Surrogate-model predictions

Q: What does surrogate r2SCAN+rVV10 give for Pd20Te7(11-20) grown on Bi2Te3(0001) (remark: this method failed a lab check: work of separation)?
A: The work of separation is 0.82 J/m2.

Q: What does surrogate r2SCAN+rVV10 give for Hf5Ge3(10-10) grown on TiSi2(010) (Cmcm)?
A: The work of separation is 4.18 J/m2.